Q: What does ML-DFT-r2SCAN give for amorphous Ta38Mg34Si28 oxide (remark: a learned potential made the glass)?
A: The estimated Eg including tail states is 3.93 eV.

Q: What does ML-r2SCAN+U give for Ca3 Cr2 Mo1 O21 Si6 (P-1)?
A: The effective mass of electrons is 10.7 m_0.

Task: estimate the ML-DFT-r2SCAN result for Ni in dilute solid solution in Hf (P6_3/mmc).
Answer: solution energy relative to the elemental solute 0.69 eV

Q: What does ML-DFT-r2SCAN give for the Na4 Se5 Zn3(101) surface (Pnma)?
A: The IP is 4.41 eV.